Estimates, from a fitted model

compound | ML-estimated Debye temperature [K]
Cu2.9Ag0.1SbSe4 | 230
orthorhombic CrO2Yb2 [Immm] | 330
TiSbS | 370
As5Ce2Sb | 250
AuSnSe2 | 150
Ir2Rh15Se15 | 270
Hg1.03Te0.89Se0.11 | 140
SmCuSb | 280
Fe0.4Ir0.6Si2.33 | 510
CoSr3RuO6 | 370
Ag2MgO2 | 280
PSiPt5 | 230
As2Cd3Ga3Sb3 | 220
Zr2Ni0.41Fe0.59 [I4/mcm] | 240
Ce2Si2Sn | 270
Ti3Al0.55Ga0.45 | 470
NaAl0.96Ga0.04Si | 370
Y0.6Ta0.4 | 210
orthorhombic GeHfZn [Ima2] | 340
BaMgO5Y2 | 460
Ce0.05Zr0.95As1.4Se0.5 | 340
orthorhombic AsNdS [Pnma] | 330
orthorhombic Co3Ge6.8Ga0.2 [Cmcm] | 410
Al3CaIn6Mn3 | 280